Estimated by a model fitted to DFT

## monoclinic HfO2 [P21/c], B on Hf's site next to C on Hf's site
ML-predicted HSE results
remark: shallow levels aren't counted
charge-state transition level (4-/3-) referenced to the VBM: 5.2 eV